{"formula": "Mg6Ge2Si", "sg": "Immm", "case": "(011) surface", "xc": "ML-r2SCAN", "surface energy [J/m²]": 0.7}
{"formula": "orthorhombic AgAlGe₂S₆", "sg": "Fdd2", "case": "substitutional F impurity at the S site, Δμ at the growth limit of lowest defect ΔH_f", "xc": "ML-r²SCAN with HSE06 band edges", "remark": "further charges may be stable", "formation energy with Fermi level in mid gap [eV]": 1.4}
{"formula": "cubic NiZn₃", "sg": "Pm3̄m", "case": "Zn–Ni exchange defect, charge: 0", "xc": "ML-r2SCAN", "energy to exchange two nearby atoms [eV]": 0.5}
{"formula": "trigonal SiSe₂(0001) surface", "sg": "P3̄m1", "case": "from the bulk band edges", "xc": "ML-r²SCAN+rVV10", "ionization energy [eV]": 6.0}